Surrogate-model predictions for materials that may not exist (not simulated directly):

With ML-r2SCAN, we obtain for NiNb4Zr5Ge4 [P4/mcc, no. 124] a bulk resistivity at room temperature of 66 uOhm cm.
With ML-r2SCAN, we obtain for CaYGe2 [Amm2] a bulk resistivity at room temperature of 43.3 uOhm cm.
Calculations on InHgLu [P63mc, no. 186] with ML-r2SCAN yield a bulk resistivity at room temperature of 28.6 uOhm cm.
With ML-PBEsol, we obtain for Re8C [I4/mmm, no. 139] a bulk resistivity at room temperature of 21.0 uOhm cm.